# Machine-learning estimates for materials that may not exist (not first-principles results)

Compound  Space group  Case  Method  Remark  Result
MnZnSiGeS3O3  P-1  interstitial H, in the growth that favours it most  ML-r2SCAN with HSE06 band edges  further charges may be stable  formation energy at the VBM for charge state -1 4.03 eV
monoclinic ordered Ba$_{7.5}$Sr$_9$Ca$_{2.5}$La$_6$  Pm, monoclinic  -  ML-r2SCAN  -  plasma frequency along the direction where it is lowest 0.78 eV
tetragonal intermetallic La$_2$Pt$_3$Ga$_4$Sn  P$\bar{4}$m2, tetragonal  -  ML-r2SCAN  -  spectral width of the hyperbolic regime 0.000 eV
tetragonal K$_3$CeO$_3$ (potassium cerium oxide)  P4$_2$/mnm, tetragonal  -  ML-r2SCAN  -  magnetization 0.035 T
triclinic intermetallic Hf$_{13}$V$_3$Ir$_5$Ru$_6$  P$\bar{1}$, triclinic  -  ML-r2SCAN  -  density of states at the Fermi energy 0.374 per eV per atom
triclinic Ba$_3$Si$_2$B$_6$O$_{16}$  P$\bar{1}$, triclinic  calculated at 300 K  ML-r2SCAN  -  100 × τ$_{4ph}$⁻¹/τ$_{total}$⁻¹ for heat-carrying modes 9.6
trigonal SrPbTiSnS$_6$  P3, trigonal  -  ML-r2SCAN  -  vibrational contribution to the free energy at 100 K 27.9 meV per atom
Ca3HfV3N8  Cmmm  -  ML-r2SCAN  -  spectral reflectance R(λ) at 650 nm 30.4 %
monoclinic La$_4$YScAl$_2$O$_{12}$  P2$_1$/c, monoclinic  O vacancy, optimal growth conditions for forming the defect  ML-r2SCAN with HSE06 band edges  further charges may be stable  formation energy at the VBM for charge state +1 -2.84 eV
Ca2MoAu3Sb4  P-4m2  -  ML-r2SCAN  -  spin polarization P at the Fermi energy 15 %
cubic CuNiCo$_4$Se$_8$ (copper nickel cobalt selenide)  F$\bar{4}$3m, cubic  -  ML-r2SCAN  -  S-wave velocity V$_S$ 2.44 km s⁻¹
rhombohedral ordered LiTa$_{0.5}$Nb$_{0.5}$O$_3$  R3, rhombohedral  H interstitial defect, optimal growth conditions for forming the defect  ML-r2SCAN with HSE06 band edges  further charges may be stable  formation energy at the VBM for charge state 0 1.70 eV
IrAs3  P42/mmc  -  ML-r2SCAN  -  B 142 GPa
Sr3CuRu2O9  P21/c  -  ML-r2SCAN  -  T$_{ord}$ (mean field) 415 K
rhombohedral ordered Mg$_{0.5}$Zn$_{4.5}$InTe$_6$  R3m, rhombohedral  -  ML-r2SCAN+rVV10  -  electron mass parallel to the c-axis 0.53 m_0
CuCdBa₂N  P4/mmm  -  ML-r2SCAN  -  universal elastic anisotropy index 0.77
tetragonal SrMgPtGe$_2$ (strontium magnesium platinum germanide)  I$\bar{4}$m2, tetragonal  -  ML-r2SCAN  -  single-crystal elastic constant C66 39.6 GPa
SrRh2Ge2  I4/mmm  -  ML-r2SCAN  -  spectral reflectance R(λ) at 450 nm 43.0 %
trigonal SrPbSe$_2$ (strontium lead selenide)  P3m1, trigonal  -  ML-r2SCAN+rVV10 and r2SCAN  -  largest thickness-shear coupling k² 11.1 %
B₁₂H₁₁W₃AuN  P-1  -  ML-r2SCAN with spin–orbit coupling  -  spin-splitting parameter α of the conduction band 0.0000 eV Å
ScAl$_3$(111) (Pm$\bar{3}$m)/Cu$_3$Al(001) (Pmmn)  -  -  ML-r2SCAN+rVV10  -  work function difference (ScAl$_3$ minus Cu$_3$Al) -0.42 eV
triclinic K$_2$SnSe$_3$ (potassium tin selenide)  P$\bar{1}$, triclinic  -  ML-r2SCAN+rVV10 shifted to the HSE06 gap  -  ideal solar cell efficiency for a 0.5 μm thick absorber with direct absorption only 8.2 %
monoclinic Tl$_3$Ca$_2$NpS$_6$ (thallium calcium neptunium sulfide)  C2/m, monoclinic  -  ML-HSE06  -  predicted direct gap E$_g$,dir with spin-orbit coupling included 1.23 eV
monoclinic KYTl$_2$WSe$_6$  C2, monoclinic  -  ML-r2SCAN+rVV10  -  B 22 GPa